{"compound": "amorphous Si75Ta21Sc4 oxynitride with 35% N", "method": "an ML model of a learned potential", "density [g/cm³]": 3.9}
{"compound": "GaSr", "space_group": "Fm-3m", "method": "ML-r²SCAN", "resistivity at 300 K [μΩ cm]": 50}